Approximate values: calculated results with some random noise added.

Note on GeSe on Sb2Te2Se (remark: this method failed a lab check: barrier for holes): hole barrier from the lower sheet into the upper with approximate r2SCAN+rVV10 with HSE06 band edges is about -0.39 eV.
Property: hole barrier from the lower sheet into the upper; system: a bilayer with BN on top of Ca(OH)2 (remark: this method failed a lab check: barrier for holes); approximate r2SCAN+rVV10 with HSE06 band edges value: about 0.53 eV.
The value we adopt for the approximate r2SCAN+rVV10 with HSE06 band edges hole barrier from the lower sheet into the upper of a bilayer with GaS on top of SnSe2 (remark: this method failed a lab check: barrier for holes) is about 0.26 eV.
At the approximate r2SCAN+rVV10 with HSE06 band edges level, the hole barrier from the lower sheet into the upper for a bilayer with ScOBr on top of MgBr2 (remark: this method failed a lab check: barrier for holes) is -0.47 eV.
The predicted hole barrier from the lower sheet into the upper for a bilayer with BiITe on top of BiI3 (remark: this method failed a lab check: barrier for holes), using approximate r2SCAN+rVV10 with HSE06 band edges, is -0.62 eV.
With the approximate r2SCAN+rVV10 with HSE06 band edges functional, the hole barrier from the lower sheet into the upper for a bilayer with HfNCl on top of TeO2 (remark: this method failed a lab check: barrier for holes) works out to 0.80 eV.
Next is a bilayer with LaOI on top of phosphorene (remark: this method failed a lab check: barrier for holes), where approximate r2SCAN+rVV10 with HSE06 band edges puts the hole barrier from the lower sheet into the upper at 1.51 eV.
Evaluating the hole barrier from the lower sheet into the upper for a bilayer with GaGeTe on top of PbI2 (remark: this method failed a lab check: barrier for holes) with approximate r2SCAN+rVV10 with HSE06 band edges gives about -1.77 eV.
With the approximate r2SCAN+rVV10 with HSE06 band edges functional, the hole barrier from the lower sheet into the upper for a bilayer with PbI2 on top of PtSe2 (remark: this method failed a lab check: barrier for holes) works out to about 1.22 eV.
The approximate r2SCAN+rVV10 with HSE06 band edges prediction for the hole barrier from the lower sheet into the upper of Ca(OH)2 on WTeSe (remark: this method failed a lab check: barrier for holes) is 0.60 eV.
The approximate r2SCAN+rVV10 with HSE06 band edges hole barrier from the lower sheet into the upper for a bilayer with SnS2 on top of MoO3 (remark: this method failed a lab check: barrier for holes) is about -1.87 eV.
